Machine-learning estimates, not calculations

When Ta(100) (Im-3m)/Li2Te(111) (Fm-3m) is calculated with estimated r²SCAN+rVV10 (remark: this method failed a lab check: work of separation), the work of separation is 1 J/m2. When PdTe(10-10) (P63/mmc)/Sm2O2Te(103) (I4/mmm) is calculated with estimated r²SCAN+rVV10 (remark: this method failed a lab check: work of separation), the work of separation is 0.6 J/m2. When I4/mmm Ca4Sb2O(001) on R-3m RbLuS2(0001) is calculated with estimated r²SCAN+rVV10, the work of separation is 0.2 J/m2. When Pnnm CuSe2(010) on P6/mmm CoSn(20-21) is calculated with estimated r²SCAN+rVV10, the work of separation is 1.4 J/m2. When Pm-3m PrB6(111) on R-3m PtTe(0001) is calculated with estimated r²SCAN+rVV10, the work of separation is 0.7 J/m2. We ran estimated r²SCAN+rVV10 on Pt2Si(100) (I4/mmm)/LaSF(001) (P4/nmm) (remark: this method failed a lab check: work of separation) and found that its work of separation is 1.2 J/m2. We ran estimated r²SCAN+rVV10 on InGaSb2(001) (P-4m2) [zincblende (100)]/LiOH(001) (P4/nmm) and found that its work of separation is 0.4 J/m2. When Rh2P(111) (Fm-3m)/TaGe2(10-10) (P6222) is calculated with estimated r²SCAN+rVV10, the work of separation is 3.2 J/m2.